## non-crystalline Al₀.₄₅Hf₀.₃₃Ta₀.₂₂O₁.₈₈₅
ML-r2SCAN+rVV10 results
remark: a learned potential made the glass
Young's modulus: 138 GPa